# ML estimates for possibly hypothetical materials (not first-principles results)

At the ML-r2SCAN+rVV10 with HSE06 band edges level, InSb(110) with a Ho2O3(110) overlayer (remark: 4f levels left out) shows a valence-band offset (Ho2O3 minus InSb) of -2.53 eV.

At the ML-r2SCAN+rVV10 with HSE06 band edges level, SrTa2O6(001) with an InP(110) overlayer shows a valence-band offset (InP minus SrTa2O6) of 3.04 eV.

At the ML-r2SCAN+rVV10 with HSE06 band edges level, Ba2SnO4(001) with a Ba2TiO4(10-1) overlayer shows a valence-band offset (Ba2TiO4 minus Ba2SnO4) of -0.79 eV.

According to ML-r2SCAN+rVV10 with HSE06 band edges, MnTiO3(10-14) with a CdCN2(01-12) overlayer has a valence-band offset (CdCN2 minus MnTiO3) of 0.18 eV.

According to ML-r2SCAN+rVV10 with HSE06 band edges, Bi2S3(100) with a LaInO3(100) overlayer has a valence-band offset (LaInO3 minus Bi2S3) of -1.16 eV.

At the ML-r2SCAN+rVV10 with HSE06 band edges level, LiBr(110) with a WS2(0001) overlayer shows a valence-band offset (WS2 minus LiBr) of 1.72 eV.

According to ML-r2SCAN+rVV10 with HSE06 band edges, Fm-3m SrF2(111) on P41212 TeO2(101) has a valence-band offset (SrF2 minus TeO2) of -2.40 eV.

According to ML-r2SCAN+rVV10 with HSE06 band edges, CaO(100) with a CuBSe2(110) overlayer has a valence-band offset (CuBSe2 minus CaO) of 0.03 eV.

According to ML-r2SCAN+rVV10 with HSE06 band edges, BaMg2Bi2(0001) with an InP(110) overlayer, coincidence cell 2 has a valence-band offset (InP minus BaMg2Bi2) of -1.02 eV.

According to ML-r2SCAN+rVV10 with HSE06 band edges, ZrS2(0001) with an Ag3PS4(010) overlayer has a valence-band offset (Ag3PS4 minus ZrS2) of 0.75 eV.

According to ML-r2SCAN+rVV10 with HSE06 band edges, CaNb2O4(010) with a SrSb2O6(10-11) overlayer has a valence-band offset (SrSb2O6 minus CaNb2O4) of -4.42 eV.

At the ML-r2SCAN+rVV10 with HSE06 band edges level, AlP(110) with a Ge2ON2(010) overlayer shows a valence-band offset (Ge2ON2 minus AlP) of -1.43 eV.

At the ML-r2SCAN+rVV10 with HSE06 band edges level, F-43m InP(110) on I4/mmm Ca2ZnN2(001) shows a valence-band offset (InP minus Ca2ZnN2) of -0.61 eV.

At the ML-r2SCAN+rVV10 with HSE06 band edges level, CsYS2(10-14) (R-3m) with a Li3Sb(110) overlayer shows a valence-band offset (Li3Sb minus CsYS2) of 2.36 eV.

According to ML-r2SCAN+rVV10 with HSE06 band edges, Ba3P4(010) with a BaSe(100) overlayer has a valence-band offset (BaSe minus Ba3P4) of -1.24 eV.

According to ML-r2SCAN+rVV10 with HSE06 band edges, SrS2(112) with a SrSnO3(010) overlayer, coincidence cell 3 has a valence-band offset (SrSnO3 minus SrS2) of -2.93 eV.

According to ML-r2SCAN+rVV10 with HSE06 band edges, F-43m GaSb(110) on Pbam Pb3O4(100) has a valence-band offset (GaSb minus Pb3O4) of 1.50 eV.

At the ML-r2SCAN+rVV10 with HSE06 band edges level, LiC(011) with a SnTe(100) overlayer shows a valence-band offset (SnTe minus LiC) of 3.10 eV.

At the ML-r2SCAN+rVV10 with HSE06 band edges level, ZnGa2S4(100) with a MgO(100) overlayer shows a valence-band offset (MgO minus ZnGa2S4) of 1.61 eV.

At the ML-r2SCAN+rVV10 with HSE06 band edges level, LaOF(101) with a RbF(100) overlayer shows a valence-band offset (RbF minus LaOF) of -2.41 eV.

At the ML-r2SCAN+rVV10 with HSE06 band edges level, SrHCl(001) with a BaO(100) overlayer shows a valence-band offset (BaO minus SrHCl) of 3.03 eV.

At the ML-r2SCAN+rVV10 with HSE06 band edges level, Rb2SnCl6(111) with an In2S3(001) overlayer, coincidence cell 2 shows a valence-band offset (In2S3 minus Rb2SnCl6) of 1.96 eV.

At the ML-r2SCAN+rVV10 with HSE06 band edges level, LaP(100) with a SrHfO3(010) overlayer shows a valence-band offset (SrHfO3 minus LaP) of -3.63 eV.

At the ML-r2SCAN+rVV10 with HSE06 band edges level, trigonal Pr2O3(0001) with a RuGe(100) overlayer, coincidence cell 2 (remark: 4f levels left out) shows a valence-band offset (RuGe minus Pr2O3) of 2.54 eV.